{"formula": "Pmn21 Cu2HgSiSe4(010) on Pnma BaCu2Se2(001)", "xc": "ML-r2SCAN+rVV10 with HSE06 band edges", "valence-band edge of Cu2HgSiSe4 above that of BaCu2Se2 [eV]": -0.51}